Estimates, from a fitted model

For each compound: ML-estimated Young's modulus [GPa]; ML-estimated energy of formation [eV atom⁻¹]; ML-estimated average atomic volume [Å³/atom]; ML-estimated Debye characteristic temperature [K]
La0.2Ho2.8NbO7 (C2221) is 194 -3.65 13.31 435
B4N is 488 -0.45 7.24 1400
Yb2Er2Si6B2O21 is 192 -3.37 11.70 538
V0.02Ti0.98C0.97 is 461 -0.96 10.55 935
V0.17Ni0.83 (Fm-3m) is 240 -0.12 11.19 451
Er2SnGe2 is 102 -0.75 22.2 251
Ti0.93W0.07C is 473 -0.94 10.50 867
Er0.667Yb0.667Lu0.567Pr0.1001Si2O7 (#12) is 188 -3.53 12.71 474